Values estimated by a neural network for materials that may not exist (not simulated directly):

When an interstitial H atom (Hᵢ) in RbLiCl₂ (Cmcm) is calculated with an ML model of the study of a defect (r²SCAN, against HSE06's band edges) (remark: further charges may be stable), the defect's formation energy in mid-gap, under the growth that favours it is 2.23 eV. We ran ML-r²SCAN+rVV10 on ZrFe₂As₈P₄ (P6₃mc) and found that its shear modulus is 74 GPa. When a native O interstitial (Oᵢ) in MgSn₂O₅ (P1̄) (in the growth that favours it most) is calculated with ML-r²SCAN with HSE06 band edges (remark: further charges may be stable), the formation energy with Fermi level in mid gap is 2.92 eV. We ran ML-DFT (r2SCAN) on VBiTe₂Mo₂O₁₅ (R3c) and found that its bulk modulus is 48.8 GPa.